Compound	Symmetry	Theory	R(633 nm) [%]
Fe2SrSb2	P4/nmm	ML-r²SCAN+rVV10	45.0
Ga5Zn7	C2/m	ML-DFT-r2SCAN	85.5
InRh3	I4/mmm	ML-DFT-r2SCAN	68.6
GaZn6TiMg3	C2	ML-DFT-r2SCAN	66.2
Pd2RhTi4	R-3m	ML-DFT-r2SCAN	54.1
AlZnCu14	P4/mmm	ML-DFT-r2SCAN	84.3
Ni4Cu6Sc3Zr3La2	Cm	ML-DFT-r2SCAN	56.3
Mg6As2ON	Fm-3m	ML-DFT-r2SCAN	21.9
In2Zn2PdAlZr2	P-4m2	ML-DFT-r2SCAN	48.3
Fe15Cu4GePd4	Cmcm	ML-DFT-r2SCAN	59.6
Cu5Pd2B	R3	ML-DFT-r2SCAN	63.3
Bi2Sr2RaO7	I4/mmm	ML-DFT-r2SCAN	5.0
HfAuPtPd	R3m	ML-DFT-r2SCAN	47.3
Zn2FeEr	Fm-3m	ML-DFT-r2SCAN	55.3
NbPd2Ge	Fm-3m	ML-DFT-r2SCAN	50.7
SnNiY5Ca3S10	P-6m2	ML-DFT-r2SCAN	21.5